Within an ML model of a dielectric-dependent hybrid with spin–orbit coupling, the CaSnO₃/LaScO₃ interface on BaSn₀.₅Ge₀.₅O₃(001) (remark: this method failed a lab check) is found to have an electron barrier from the first layer into the second of 2.18 eV.
trigonal CaMg₂N₂ (101̄1) grown on TiO₂ (100) [P4₂/mnm] was studied in ML-r²SCAN+rVV10 with HSE06 band edges, where its valence offset (film less substrate) equals 2.51 eV.
Within ML-DFT-HSE06, a Baᵢ center in BaMg₅Bi₄ (space group P3̄m1) (remark: further charges may be stable) is found to have a transition level above valence band (+1/0) of 0.59 eV.
SrTbMn2In2Fe2 (space group R-3m) was studied in ML-DFT-PBEsol, where its shear modulus equals 33.5 GPa.
Within ML-DFT-r2SCAN, Tc in Al at 900 K is found to have a free energy of segregation to grain boundaries of -0.27 eV.
CaY₂O₄ (space group P2₁2₁2) was studied in ML-r²SCANh, where its static permittivity equals 18.1.
CaAs (space group P6̄2m) was studied in ML-r²SCAN+rVV10, where its mean electron mass equals 0.221 m_e.
Within ML-DFT-r2SCAN, LiMg₄Cu₃Pd₇F₃₀ (space group P2₁2₁2) is found to have a hole mass of 20.5 m_e.
the InP/In₀.₁₈₇₅Al₀.₇₅Ga₀.₀₆₂₅As₀.₅Sb₀.₅ interface on AlAs₀.₇₅Sb₀.₂₅(001) was studied in ML-HSE06 with spin–orbit coupling (remark: this method failed a lab check), where its electron barrier from the first layer into the second equals 0.55 eV.
Within ML-DFT-r2SCAN, Li/Co site exchange in Li₂CoGe (space group F4̄3m) (charge: 0) is found to have an energy to exchange two nearby atoms of 0.24 eV.
Os(0001) on Ga2O3(11−20) (corundum structure) was studied in ML-r²SCAN+rVV10 with HSE06 band edges, where its electron barrier equals 1.14 eV.
Within ML-r²SCAN+rVV10, bilayer HfTe2 (remark: this method failed a lab check) is found to have a work of separation of 0.310 J/m².